Surrogate-model predictions

When a pair made of a Ti-on-Sn substitution and interstitial Co in alpha-OSn is calculated with estimated HSE06 hybrid DFT, the pair binding energy for (Ti_Sn-Co_i)^{+1} formed from Ti_Sn^{0} + Co_i^{+1} (energy cost of separating the pair) is 0.13 eV. We ran ML-HSE06 hybrid DFT on a pair made of a Hf-on-Ge substitution and interstitial Fe in rutile GeO2 (P4_2/mnm) and found that its pair binding energy for (Hf_Ge-Fe_i)^{0} formed from Hf_Ge^{0} + Fe_i^{0} (energy cost of separating the pair) is 0.3 eV. When a pair made of a Ni-on-Ga substitution and an O interstitial in beta-Ga2O3 is calculated with ML-predicted HSE06 hybrid DFT, the pair binding energy for Fermi level at the host's own trapped hole's level (energy cost of separating the pair) is 0.15 eV. When a pair made of an Al-on-Ga substitution and an As-on-Ga antisite defect in AsGa is calculated with estimated HSE06 hybrid DFT, the pair binding energy for (Al_Ga-As_Ga)^{+2} formed from Al_Ga^{0} + As_Ga^{+2} (energy cost of separating the pair) is -0.01 eV.